Within ML-DFT-r2SCAN, ordered MgHf$_{0.75}$Ti$_{0.25}$O$_{3}$ (P1) (remark: without LO-TO splitting) is found to have a highest zone-center phonon frequency of 752 cm⁻¹. Within ML-DFT-r2SCAN, ordered In$_{0.25}$Al$_{0.75}$S (P6$_{3}$/mmc) (remark: without LO-TO splitting) is found to have a highest zone-center phonon frequency of 509 cm⁻¹. Within ML-DFT-HSE06, Ge$_{7}$O$_{29}$Pb$_{14}$Sn (Fm-3m) (remark: without LO-TO splitting) is found to have a highest zone-center phonon frequency of 815 cm⁻¹. CoGeO$_{8}$P$_{2}$ (C2/m) was studied in ML-DFT-r2SCAN (remark: without LO-TO splitting), where its highest zone-center phonon frequency equals 1210 cm⁻¹. Ba2CrNbS6 (C2/m) was studied in ML-DFT-r2SCAN (remark: without LO-TO splitting), where its highest zone-center phonon frequency equals 408 cm⁻¹. Within ML-r2SCAN+U, AuCoMg$_{4}$O$_{10}$Tl$_{2}$ (P-1) (remark: without LO-TO splitting) is found to have a highest zone-center phonon frequency of 655 cm⁻¹. Within ML-DFT-r2SCAN, Cs2B2O5 (Cmcm) (remark: without LO-TO splitting) is found to have a highest zone-center phonon frequency of 1510 cm⁻¹. Within ML-r2SCAN+rVV10, I$_{8}$O$_{39}$Sn$_{5}$Ti$_{6}$ (R-3c) (remark: without LO-TO splitting) is found to have a highest zone-center phonon frequency of 866 cm⁻¹. BaRh2Si2 (P4/mmm) was studied in ML-DFT-r2SCAN (remark: without LO-TO splitting), where its highest zone-center phonon frequency equals 381 cm⁻¹. ordered MnAg$_{2}$Sn$_{0.5}$Ge$_{0.5}$Se$_{4}$ (Cm) was studied in ML-DFT-r2SCAN (remark: without LO-TO splitting), where its highest zone-center phonon frequency equals 270 cm⁻¹. Within ML-DFT-r2SCAN, MoO$_{5}$Sr$_{2}$ (P1) (remark: without LO-TO splitting) is found to have a highest zone-center phonon frequency of 900 cm⁻¹. GeOsSe (P2$_{1}$/c) was studied in ML-DFT-r2SCAN (remark: without LO-TO splitting), where its highest zone-center phonon frequency equals 308 cm⁻¹. As$_{2}$Co$_{3}$Mg$_{3}$S$_{8}$Zn$_{3}$ (R-3m) was studied in ML-r2SCAN+U+rVV10 (remark: without LO-TO splitting), where its highest zone-center phonon frequency equals 398 cm⁻¹. BaO$_{6}$Te$_{2}$ (C2/m) was studied in ML-r2SCANh (remark: without LO-TO splitting), where its highest zone-center phonon frequency equals 759 cm⁻¹. As$_{2}$GeS$_{4}$ (R-3m) was studied in ML-r2SCAN+rVV10 (remark: without LO-TO splitting), where its highest zone-center phonon frequency equals 326 cm⁻¹. Sr2BPt3O5N3 (R3) was studied in ML-DFT-HSE06 (remark: without LO-TO splitting), where its highest zone-center phonon frequency equals 1428 cm⁻¹. Within ML-r2SCAN+rVV10, BeHgSe$_{2}$ (Pmc2$_{1}$) (remark: without LO-TO splitting) is found to have a highest zone-center phonon frequency of 518 cm⁻¹. Y3PaO7 (Pmna) was studied in ML-DFT-r2SCAN (remark: without LO-TO splitting), where its highest zone-center phonon frequency equals 728 cm⁻¹. Within ML-r2SCAN+rVV10, ordered K$_{2}$Sb$_{0.375}$As$_{0.25}$P$_{0.375}$Au (C2/m) (remark: without LO-TO splitting) is found to have a highest zone-center phonon frequency of 306 cm⁻¹. HgBeTe₂ (I-42d) was studied in ML-r2SCANh (remark: without LO-TO splitting), where its highest zone-center phonon frequency equals 448 cm⁻¹. Ba$_{4}$GeMn$_{8}$O$_{27}$Sr$_{5}$ (R-3m) was studied in ML-DFT-r2SCAN (remark: without LO-TO splitting), where its highest zone-center phonon frequency equals 782 cm⁻¹. Within ML-r2SCAN+rVV10, F$_{6}$HgPt (C2/m) (remark: without LO-TO splitting) is found to have a highest zone-center phonon frequency of 624 cm⁻¹. Al$_{3}$O$_{6}$V (R-3) was studied in ML-r2SCAN+U (remark: without LO-TO splitting), where its highest zone-center phonon frequency equals 803 cm⁻¹. gadolinium titanium tantalate (I-4) was studied in ML-DFT-r2SCAN (remark: without LO-TO splitting), where its highest zone-center phonon frequency equals 813 cm⁻¹. zinc selenite (Pbca) was studied in ML-DFT-r2SCAN (remark: without LO-TO splitting), where its highest zone-center phonon frequency equals 855 cm⁻¹. CrCuF$_{6}$ (R-3) was studied in ML-DFT-r2SCAN (remark: without LO-TO splitting), where its highest zone-center phonon frequency equals 570 cm⁻¹. Ag5(AsO4)Cr (P4/nmm) was studied in ML-DFT-r2SCAN (remark: without LO-TO splitting), where its highest zone-center phonon frequency equals 782 cm⁻¹. Within ML-DFT-r2SCAN, Au$_{2}$CaO$_{4}$ (I4$_{1}$/a) (remark: without LO-TO splitting) is found to have a highest zone-center phonon frequency of 638 cm⁻¹. Within ML-DFT-r2SCAN, GdO$_{6}$SbTi (P4$_{2}$nm) (remark: without LO-TO splitting) is found to have a highest zone-center phonon frequency of 775 cm⁻¹. Zn3Sb2P4 (P2) was studied in ML-r2SCAN+rVV10 (remark: without LO-TO splitting), where its highest zone-center phonon frequency equals 380 cm⁻¹. Within ML-DFT-r2SCAN, In$_{6}$S$_{14}$SiSnZn (P-1) (remark: without LO-TO splitting) is found to have a highest zone-center phonon frequency of 492 cm⁻¹. ordered Mg$_{0.5}$Cd$_{0.5}$GeAs$_{2}$ (I-4) was studied in ML-r2SCANh (remark: without LO-TO splitting), where its highest zone-center phonon frequency equals 304 cm⁻¹.